Machine-learning estimates, not calculations

| formula | functional | ideal work of separation [J m-2] |
|---|---|---|
| cubic ScAl₃(111)/fcc Pt(111) | ML-predicted r²SCAN+rVV10 | 4.7 |
| P63/mcm Hf5Si3(10-10) on R-3m Bi(01-12) | ML-predicted r²SCAN+rVV10 | 2.38 |